Estimates for ideal, clean interfaces

ML-predicted r2SCAN+rVV10 gives the Al(100)/KCl(100) interface (remark: this method failed a lab check: work of separation) a work of separation W_sep of 0.24 J m-2.